# Estimates from a network trained on simulations (not simulated directly)

ML-r²SCAN run on orthorhombic Pd₄AlSi [Pmc2₁, orthorhombic] finished: estimated bandgap energy = 0.0 eV
ML-r²SCAN run on monoclinic Sr₄AsO(010) surface [C2/c, monoclinic] finished: E_ads(H) from r2SCAN = -0.9 eV
ML-r2SCAN+rVV10 run on R3m Sb2TeSe2(0001) on P63/mmc MoSe2(0001) (remark: this method failed a lab check) finished: work of separation per unit area = 0.3 J/m2
ML-r2SCAN with HSE06 band edges run on monoclinic BaZr₂F₁₀ [C2/c, monoclinic], H interstitial defect, at the chemical potential limit most favorable to the defect (remark: further charges may be stable) finished: E_form (EF at midgap) = 0.2 eV
ML-r²SCAN run on tetragonal FeLi₁₂ReZn₂ [P4/mmm, tetragonal] finished: estimated bandgap energy = 0.0 eV
ML-r²SCAN run on Tm7Ga14TePd37 [R-3], neutral Tm vacancy, Tm-rich finished: energy of formation = 3.9 eV
an ML model of a dielectric-dependent hybrid + SOC run on junction between SrSn₀.₇₅Ge₀.₂₅O₃ and KNbO₃ on KTaO₃(001) (remark: this method failed a lab check) finished: VBO (SrSn₀.₇₅Ge₀.₂₅O₃ − KNbO₃) = -0.4 eV
ML-r²SCAN run on rhombohedral YHfMg₂ [R3̄m, rhombohedral], neutral vacancy on the Mg sublattice, magnesium chemical potential at its upper limit finished: energy of formation = 1.5 eV